ZnBi2O4 [No. 135]
functional: ML-DFT-r2SCAN
direction-averaged coefficient of linear thermal expansion (CLTE) at 300 K: 9.6 10⁻⁶/K

Sn(100) on AlPO4(10−12) (berlinite structure)
functional: ML-r²SCAN+rVV10 with HSE06 band edges
φBn: 2.65 eV